Learned estimates of DFT results for materials that may not exist:

We ran ML-r2SCAN+SOC on K2Rb3Cu5Te2S3 (Cmmm) and found that its linear spin-splitting coefficient of the conduction band is 0.0000 eV Å.